Estimates, from a fitted model

Columns: ML-estimated band gap [eV]; ML-estimated formation enthalpy [eV per atom]; ML-estimated Debye characteristic temperature [K]; ML-estimated mean atomic volume [Å³]; ML-estimated thermal conductivity [W/mK]
Eu(GaTe₂)₃ is 1.06, -0.78, 170, 31.6, 0.94
orthorhombic SrGeAg₂Se₄ (I222, orthorhombic) is 1.40, -0.76, 170, 25.4, 0.52
Cs7P9S20 is 2.95, -0.78, 140, 29.8, 1.07
Cs₁.₉K₀.₁Cd₃Te₄ is 2.40, -0.81, 130, 37.4, 0.443
Cr₀.₀₂W₀.₉₈S₂ is 2.03, -0.88, 250, 17.77, 91
Rb₂Zn₃(B₄O₇)₄ is 6.05, -2.62, 610, 10.34, 5.5
Li2CdZrSe4 is 2.06, -1.25, 220, 23.5, 1.48
Sn₂In₂Te₅ is 0.52, -0.33, 170, 31.7, 0.59
tetragonal KBa₂Nb₃O₁₀ (P4/mmm, tetragonal) is 3.26, -3.05, 400, 14.77, 1.77
HoPd₀.₀₆Ni₀.₉₄Sb is 0.14, -0.99, 320, 20.7, 2.94
YHO₀.₉₅Te₀.₀₅ is 3.12, -2.47, 470, 12.88, 3.63
AuAl0.4Ga0.6Te2 is 1.09, -0.33, 170, 28.7, 1.07
Mo₀.₈₄W₀.₁₆S₂ is 1.96, -0.97, 300, 17.68, 70
HgH₄SC₃N₃Br is 3.31, 0.06, 170, 14.27, 0.97
CsGdMgO3 is 5.48, -2.98, 330, 17.13, 1.77
Zn₃B₁.₅Ga₀.₅O₆ is 2.91, -2.18, 450, 11.26, 5.7
Cs₂NaAuCl₀.₅I₅.₅ is 1.21, -1.07, 100, 41.9, 0.351
KOSe is 2.97, -1.29, 210, 22.9, 1.10
K6Ce4ZrAs2O16 is 3.58, -2.84, 360, 16.33, 1.60
Cu₂ZnSn₀.₃₆Si₀.₆₄S₄ is 2.24, -0.66, 340, 18.82, 1.94
HfBaAsPO8 is 5.41, -2.87, 360, 14.84, 2.64
Nd2HfTe5 is 0.30, -1.43, 200, 29.2, 0.89
Cd₀.₈Ga₀.₂O is 2.48, -1.52, 350, 12.57, 4.82
Ca₃Ta₂ZnO₉ is 4.54, -3.14, 430, 12.14, 1.98
O₀.₉S₀.₁ is 4.07, -0.09, 190, 15.50, 2.12
CsNa₂AsS₄ is 3.00, -0.99, 200, 27.6, 0.96
S₄Sb₂Sr is 1.78, -0.88, 220, 25.7, 0.96
Ga0.9Hg0.12Sb0.88Te0.1 is 0.60, -0.21, 240, 28.6, 2.86
BiCuOS₀.₄Se₀.₆ is 0.90, -0.75, 260, 16.92, 0.83
tetragonal Ag₃SbS₄ (I4̄2m, tetragonal) is 1.42, -0.18, 180, 23.7, 0.54
BaGaH₅ is 4.03, -0.32, 280, 13.73, 2.06
Sb0.68Bi0.32SeI is 1.45, -0.30, 140, 31.5, 0.64